Machine-learning estimates, not calculations

Q: What does estimated r2SCAN+rVV10 give for TaSb$_2$(001) (C2/m) on BeAl$_2$O$_4$(100) (Pnma) (remark: this method failed a lab check: work of separation)?
A: The work of separation per unit area is 1.73 J m-2.